Thanks — so Gd0.98Sc0.02VO4 has an ML-estimated thermal conductivity of 9.6 W m⁻¹ K⁻¹, right?
Thanks — so Ba₂KS₃ has an ML-estimated thermal conductivity of 3.08 W m⁻¹ K⁻¹, right?
Thanks — so Ca₀.₉₂Sr₀.₀₈TiO₃ has an ML-estimated thermal conductivity of 5.3 W m⁻¹ K⁻¹, right?
Thanks — so TeH₄ has an ML-estimated thermal conductivity of 2.96 W m⁻¹ K⁻¹, right?